Estimates, from a fitted model

# ML-estimated static dielectric constant; ML-estimated bulk modulus [GPa]; ML-estimated H_V [HV]; ML-estimated enthalpy of formation from the elements [eV/atom]
Nb2CoMoS8 (niobium cobalt molybdenum sulfide), 18.0, 59, 418, -1.0
SbH5 [P6_3/mmc], 6.5, 5.1, 98, 0.27
Sr4EuB3O10, 10.6, 89, 754, -3.2
scandium(III) iodide, 7.4, 13.9, 105, -1.4
NiWSe4 (nickel tungsten selenide), 17.9, 54, 335, -0.41
RbNi3I7, 6.9, 14.4, 128, -0.54
Ba3CaTa2Se9 (barium calcium tantalum selenide), 29.3, 46.9, 237, -1.6
GaCrMo6H38O40, 6.0, 25.1, 153, -1.3
SrHf0.61Zr0.39O3 (strontium hafnium zirconium oxide) [Pm-3m], 36.3, 159, 960, -3.7
SmInS3, 20.7, 78, 285, -1.5
K3Ga0.05Al1.95As3 (potassium gallium aluminum arsenide), 11.9, 26.0, 207, -0.68
ZnCu2Si2O7, 6.9, 113, 887, -2.2
Er2Nb2O7Cl2, 15.1, 97, 475, -3.2
V4Co3Ag5HO16, 10.1, 91, 403, -1.6
La2Al3CuH3O10, 13.8, 110, 799, -2.7
ScCu2PO6, 9.3, 93, 694, -2.3
Cu2B2O5, 6.3, 69, 705, -1.9
SrHf0.38Ti0.62O3 (strontium hafnium titanium oxide), 86, 159, 1037, -3.6
PbTi0.49Hf0.51O3 (lead titanium hafnium oxide), 376, 101, 496, -2.6
Sn0.97Ir0.03O2 (tin iridium oxide), 12.7, 214, 1254, -2.0
NbBi3O7 (niobium bismuth oxide) [P-1], 74, 77, 389, -1.8
AgBiO6Ti2, 156, 129, 593, -2.3
TlAsSeS, 32.0, 20.5, 39.6, -0.26
Cs2SrSi3S2N4, 10.5, 52, 537, -1.4
ZnSbO3, 17.6, 112, 746, -1.6
Hg0.38Ba0.62MnO3 (mercury barium manganese oxide), 18.9, 115, 669, -2.1
BeSiP2, 10.2, 105, 1291, -0.50
CrEuS3 (chromium europium sulfide), 17.3, 88, 422, -1.5
FeO6TaTi, 37.9, 190, 896, -2.8
InCl3, 6.4, 13.4, 69, -1.4
V3HO8, 18.8, 69, 557, -2.2
SrSe0.9S0.1O3, 9.2, 54, 282, -2.2